Estimated by a model fitted to DFT

At the surrogate r²SCAN+rVV10 level, a tetragonal Pd4Se(001)/tetragonal WSi2(001) stack shows a work of separation of 4.5 J/m². According to surrogate r²SCAN+rVV10, Y(0001) in contact with CeO2(110) (remark: this method failed a lab check: a work of adhesion's change between two substrates) has a work of separation of 3.43 J/m². At the surrogate r²SCAN+rVV10 level, P-6m2 MoC(10-10) on I4/mcm W2B(101) shows a work of separation of 5.36 J/m². According to surrogate r²SCAN+rVV10, an orthorhombic PtGe2(110)/tetragonal Pb2ZrTiO6(100) [perovskite (110)] stack (remark: this method failed a lab check: work of separation) has a work of separation of 1.25 J/m². At the surrogate r²SCAN+rVV10 level, Ta(110) in contact with CeO2(111) (remark: this method failed a lab check: a work of adhesion's change between two substrates) shows a work of separation of 3.17 J/m². At the surrogate r²SCAN+rVV10 level, a trigonal Ag2F(10-10)/perovskite LaLuO3(100) stack (remark: this method failed a lab check: work of separation) shows a work of separation of 1.45 J/m². According to surrogate r²SCAN+rVV10, a cubic LaRh2(111)/β′-TaRu(110) stack has a work of separation of 3.46 J/m². At the surrogate r²SCAN+rVV10 level, a TiSi2(021) [Cmcm]/tetragonal Y2BiO2(103) stack shows a work of separation of 1.24 J/m². At the surrogate r²SCAN+rVV10 level, a cubic YZn(100)/monoclinic TaON(100) stack (remark: this method failed a lab check: work of separation) shows a work of separation of 3.19 J/m². According to surrogate r²SCAN+rVV10, a cubic SrMg(100)/cubic LaH2(111) stack has a work of separation of 1.05 J/m². At the surrogate r²SCAN+rVV10 level, an α-Al(100)/CsCl-type NdCd(110) stack shows a work of separation of 1.89 J/m². According to surrogate r²SCAN+rVV10, Fm-3m TmN(100) on F-43m BeSe(100) has a work of separation of 1.25 J/m². At the surrogate r²SCAN+rVV10 level, Os(0001) in contact with rutile-type GeO2(101) (remark: this method failed a lab check: a work of adhesion's change between two substrates) shows a work of separation of 1.91 J/m². At the surrogate r²SCAN+rVV10 level, an α-Bi2Ti4O11(201)/trigonal La2O3(0001) stack shows a work of separation of 1.3 J/m². According to surrogate r²SCAN+rVV10, Fm-3m Au(111) on P63/mmc GaSe(0001) (remark: this method failed a lab check: work of separation) has a work of separation of 0.49 J/m². At the surrogate r²SCAN+rVV10 level, an α-GaGeTe(0001)/trigonal SrSb2O6(10-11) stack shows a work of separation of 0.35 J/m². According to surrogate r²SCAN+rVV10, an orthorhombic PtGeSe(100)/tetragonal Ba3In2O6(001) stack has a work of separation of 1.11 J/m². At the surrogate r²SCAN+rVV10 level, P63/mmc MoSe2(0001) on P4/nbm BaAl2Te4(100) shows a work of separation of 0.17 J/m². At the surrogate r²SCAN+rVV10 level, a C40 TaGe2(10-10)/tetragonal W5Si3(110) stack shows a work of separation of 3.6 J/m². According to surrogate r²SCAN+rVV10, a tetragonal Ga2AsP(100) [zincblende (110)]/trigonal SrZn2P2(0001) stack has a work of separation of 0.68 J/m². According to surrogate r²SCAN+rVV10, a cubic Fe(110)/rhombohedral KLuS2(10-14) stack (remark: this method failed a lab check: work of separation) has a work of separation of 1.18 J/m². At the surrogate r²SCAN+rVV10 level, P63/mmc Be(10-11) on Pnma Cr3C2(001) shows a work of separation of 4.13 J/m². According to surrogate r²SCAN+rVV10, a body-centered tetragonal In(101)/β-Mo2N(100) stack has a work of separation of 2.16 J/m².